P4/mmm NbRu(101) on P4/nmm BaHfN2(001)
functional: ML-r2SCAN+rVV10
remark: this method failed a lab check
work of separation: 1.55 J m⁻²

TaAs2 (20-1) covered by ThSe (100)
functional: ML-r2SCAN+rVV10
remark: this method failed a lab check
work of separation: 2.00 J m⁻²

CoSi2 (111) covered by Pd (100), fit 2
functional: ML-r2SCAN+rVV10
remark: this method failed a lab check
work of separation: 4.32 J m⁻²

Ba2ZnN2 (001) covered by BaMoO3 (110)
functional: ML-r2SCAN+rVV10
remark: this method failed a lab check
work of separation: 0.77 J m⁻²

hexagonal MoS2 (0001) covered by Hf2N2S (0001)
functional: ML-r2SCAN+rVV10
remark: this method failed a lab check
work of separation: 0.37 J m⁻²

ScPdSb (110) covered by ScPt3 (111)
functional: ML-r2SCAN+rVV10
remark: this method failed a lab check
work of separation: 3.03 J m⁻²

P-43m Cu3NbSe4(110) on P-3m1 CaMg2As2(0001)
functional: ML-r2SCAN+rVV10
remark: this method failed a lab check
work of separation: 0.89 J m⁻²

ZnCr2O4 (110) covered by CuSe2 (010), fit 2
functional: ML-r2SCAN+rVV10
remark: this method failed a lab check
work of separation: 0.84 J m⁻²

AlGaSe2 (103) [I-42d] covered by TaO2 (100)
functional: ML-r2SCAN+rVV10
remark: this method failed a lab check
work of separation: 0.92 J m⁻²

Pnma PrScO3(101) on I4mm Pb2ZrTiO6(110) [perovskite (100)]
functional: ML-r2SCAN+rVV10
remark: this method failed a lab check
work of separation: 2.63 J m⁻²

VN (100) covered by ZnSiN2 (010)
functional: ML-r2SCAN+rVV10
remark: this method failed a lab check
work of separation: 2.21 J m⁻²

Te2SO7 (010) covered by Mo2N (001)
functional: ML-r2SCAN+rVV10
remark: this method failed a lab check
work of separation: 0.97 J m⁻²